Estimated by a model fitted to DFT

compound; theory; remark; W_sep [J/m²]
rutile-type RuO2(100) on tetragonal PrOBr(001); ML-estimated r²SCAN+rVV10; this method failed a lab check: work of separation; 0.3
cubic Ir(110) on cubic HfRu(111); ML-estimated r²SCAN+rVV10; -; 5.9
cubic YMg(110) on chalcopyrite AgAlTe2(110); ML-estimated r²SCAN+rVV10; this method failed a lab check: work of separation; 1.5
cubic Cs2PtCl6(111) on hexagonal InN(0001)B; ML-estimated r²SCAN+rVV10; -; 0.7
tetragonal CuGaS2(110) on cubic PbF2(110); ML-estimated r²SCAN+rVV10; -; 0.5
Pm-3m BaMoO3(110) on Pm-3n Mo3Ga(110); ML-estimated r²SCAN+rVV10; -; 2.5
MgCu2-type NdPt2(100) on orthorhombic perovskite YScO3(100); ML-estimated r²SCAN+rVV10; this method failed a lab check: work of separation; 1.8
rhombohedral KLaS2(0001) on orthorhombic LaOS(110); ML-estimated r²SCAN+rVV10; -; 0.8
full-Heusler Co2MnSn(100) on hexagonal Hf(10-11); ML-estimated r²SCAN+rVV10; -; 4.8
hexagonal LaGa2(0001) on tetragonal FePt(101); ML-estimated r²SCAN+rVV10; -; 3
orthorhombic Nb2C(201) on hexagonal AlB2(10-12); ML-estimated r²SCAN+rVV10; -; 3.8
orthorhombic Ru5Si3(110) on cubic perovskite KMgH3(110); ML-estimated r²SCAN+rVV10; this method failed a lab check: work of separation; 2.2
tetragonal TiH2(112) on 3C-Ag(111); ML-estimated r²SCAN+rVV10; -; 1.6
hexagonal Ti2AlC(0001) on cubic Laves phase MgCu2(100); ML-estimated r²SCAN+rVV10; -; 3.4
C2/c BiVO4(110) on P-3m1 Nd2O3(0001); ML-estimated r²SCAN+rVV10; -; 1.1
hexagonal Re(0001) on trigonal Te(10-10); ML-estimated r²SCAN+rVV10; this method failed a lab check: work of separation; 2.6
cubic Co2MnGa(100) on tetragonal W2B(211); ML-estimated r²SCAN+rVV10; -; 5.2
cubic CaS(100) on antiferroelectric PbZrO3(001); ML-estimated r²SCAN+rVV10; -; 1.6
α-GaGeTe(0001) on cubic Ge(110); ML-estimated r²SCAN+rVV10; -; 0.3
hexagonal Pd2Ge(10-10) on body-centered cubic Li(100); ML-estimated r²SCAN+rVV10; -; 2.3
P63/mmc Hf2S(10-12) on Fm-3m CaF2(111); ML-estimated r²SCAN+rVV10; this method failed a lab check: work of separation; 0.9
Pm-3m ZrIr3(111) on Pmmn Cu3Sn(100); ML-estimated r²SCAN+rVV10; -; 3.9
tetragonal CuAu(110) on monoclinic TaSb2(001); ML-estimated r²SCAN+rVV10; -; 2.8
CuAu-type NbIr(101) on orthorhombic CaAg(010); ML-estimated r²SCAN+rVV10; -; 2.4